Estimates, from a fitted model

For each compound: ML-estimated highest phonon frequency [wavenumbers]; ML-estimated formation enthalpy [eV/atom]; ML-estimated bulk modulus [GPa]
PdCdO₃: 607, -0.86, 166
Na0.1Ag1.89Te: 178, -0.16, 48.6
SnVO₃: 719, -2.13, 51
Ag₂MgW₂O₈: 900, -1.90, 96
CsGe2H2: 1566, -0.19, 13.4
Co₀.₀₆Mn₀.₉₄Te: 199, -0.52, 38.1
CaMgAl0.75Pb0.25: 291, -0.32, 41.0
AgO2: 725, 0.08, 79
NbNaAs₂Se₆: 311, -0.55, 24.7
Co₂OSO₃: 1021, -1.36, 85
Zn2RbFeO3Cl2: 742, -1.74, 32.5
Ba3H8Ir2O11: 2660, -1.58, 49.8
ZnH5Si2Cl: 2226, -0.22, 11.7
PAsS₄: 565, -0.23, 13.2
Co₁₂Tm₂Sb₇: 293, -0.33, 130
Li13ZrV3As2O21: 929, -2.42, 62